According to ML-r²SCAN+rVV10, Re(0001) on IrO2(100) (rutile structure) (remark: this method failed a lab check) has a work of separation of 3.85 J/m².
According to ML-r²SCAN+rVV10, amorphous Si0.79Sr0.21O1.79 (remark: a learned potential made the glass) has a Young's modulus of 62 GPa.